Surrogate-model predictions for known or invented materials:

ML-r2SCAN with HSE06 band edges predicts that a vacant Mg site in Mg16Si7PoO32 [P-43m] (in the growth that favours it most) (remark: further charges may be stable) has a defect formation energy at mid-gap of -0.3 eV. ML-r2SCAN with HSE06 band edges predicts that Sn on Sb's site in NaBeSb [P63/mmc] (in the growth that favours it most) (remark: further charges may be stable) has a defect formation energy at mid-gap of 0.3 eV.